## Ag₃Si in I-42d
ML-r2SCAN results
modulus of elasticity: 90 GPa

## ZnTi5O11 in Pbca
ML-r²SCAN+U results
modulus of elasticity: 212 GPa

## FeGa₂ in I4/mmm
ML-r2SCAN results
modulus of elasticity: 177 GPa

## NaY(TeO₃)₂ in R3
ML-r²SCAN+rVV10 results
modulus of elasticity: 48.6 GPa

## Ba₂TiC₃ in P6₃/mmc
ML-r2SCAN results
modulus of elasticity: 68 GPa

## Sn₂CAs in P6₃/mmc
ML-r2SCAN results
modulus of elasticity: 118 GPa

## CaAu₆Al₆ in Immm
ML-r2SCAN results
modulus of elasticity: 107 GPa

## YCaSe in R-3
ML-r²SCAN+D4 results
modulus of elasticity: 52 GPa

## Ba2MnSi2O7 in C2/c
ML-r²SCAN+U results
modulus of elasticity: 89 GPa

## La3In3Si2Sn3Ge in P4/mmm
ML-r2SCAN results
modulus of elasticity: 67 GPa

## InSc₂O₂ in I4/mmm
ML-r2SCAN results
modulus of elasticity: 91 GPa

## Sc3HfZr4 in Pmm2
ML-r2SCAN results
modulus of elasticity: 112 GPa